Surrogate-model predictions

Q: What does ML-HSE06 give for barium in place of one hafnium atom paired with strontium in place of one hafnium atom in ferroelectric orthorhombic HfO2?
A: The neutral complex dissociation energy is 1.16 eV.

Q: What does surrogate HSE06 give for Fe occupying one Zn site paired with N on the O sublattice at nearest-neighbour distance in wurtzite ZnO?
A: The neutral-state association energy is 1.52 eV.

Q: What does surrogate HSE06 give for the Zn_Zr substitutional defect with N substituting for O as its nearest neighbour in monoclinic ZrO2 (remark: shallow levels aren't counted)?
A: The +2/+1 thermodynamic level below the CBM is 3.22 eV.

Q: What does estimated HSE06 give for the nearest-neighbour pair of Cu occupying one Ga site and the Mg_Ga substitutional defect in zinc-blende GaAs (space group F-43m)?
A: The energy lowering upon pairing, Cu_Ga(-2) + Mg_Ga(-1) → Cu_Ga–Mg_Ga(-3) is -0.55 eV.

Q: What does ML-estimated HSE06 give for La replacing a Ga atom beside substitutional Ca on the In sublattice in CuAu-I ordered InGaAs2 (space group P-4m2) (an ordered alloy)?
A: The binding energy (positive if they attract) (Ca_In(-1) + La_Ga(0) + h⁺ → Ca_In–La_Ga(0)) is 0.05 eV.

Q: What does ML-estimated HSE06 give for C occupying one Al site adjacent to interstitial Be in wurtzite AlN?
A: The energy gain upon C_Al(-3) + Be_i(0) → C_Al–Be_i(-3) is 3.91 eV.

Q: What does ML-HSE06 give for a single Na interstitial in the first coordination shell of Cu substituting for Si in 3C-SiC (space group F-43m)?
A: The fixed-charge binding energy for Cu_Si(-3) + Na_i(+1) → Cu_Si–Na_i(-2) is 2.15 eV.

Task: estimate the ML-estimated HSE06 result for a Hf_Ga substitution next to an extra, interstitial lithium atom in monoclinic Ga2O3.
Answer: binding energy (positive if they attract) (between neutral defects) -0.39 eV

Task: estimate the estimated HSE06 result for the nearest-neighbour configuration of N on the O sublattice and C occupying one O site in rutile SnO2 (space group P42/mnm) (remark: shallow levels aren't counted).
Answer: thermodynamic charge transition level (+3/+1) from the valence band 2.19 eV

Task: estimate the estimated HSE06 result for one P atom in place of a host N atom adjacent to a single Fe interstitial in c-BN.
Answer: equilibrium binding energy at the conduction band's bottom 0.69 eV

Task: estimate the surrogate HSE06 result for one Cl atom in an interstitial position directly beside Bi substituting for Si in diamond cubic Si (space group Fd-3m) (remark: shallow levels aren't counted).
Answer: transition level above valence band (+2/0) 0.61 eV

Q: What does ML-estimated HSE06 give for Ta substituting for Ti with Al occupying one Ti site as its nearest neighbour in rutile TiO2?
A: The equilibrium binding energy at mid-gap is 0.04 eV.

Q: What does estimated HSE06 give for Sc on the Y sublattice as a nearest neighbour of K at a site normally held by Y in bixbyite Y2O3?
A: The binding energy of the pair in charge state -2 is 0.26 eV.

Task: estimate the ML-predicted HSE06 result for the Mn_Ga-Zn_Ga pair in wurtzite GaN.
Answer: binding energy (attraction positive) for Mn_Ga(+2) + Zn_Ga(-1) → Mn_Ga–Zn_Ga(+1) 1.09 eV

Q: What does ML-estimated HSE06 give for a complex of a B_Al substitution and a Ge_Al substitution in α-Al2O3 (space group R-3c) (remark: shallow levels aren't counted)?
A: The location of ε(-1/-3) above the valence band edge is 7.4 eV.

Q: What does ML-estimated HSE06 give for a nearest-neighbor pair of a La atom occupying an In site and Ag in place of one In atom in cubic In2O3?
A: The fixed-charge binding energy (q = +1) is 0.34 eV.